1. zirconia with a largely disordered LaSr overlayer: ML-DFT (r2SCAN) (remark: a learned potential made the glass) unrelaxed work of separation 3.95 J/m²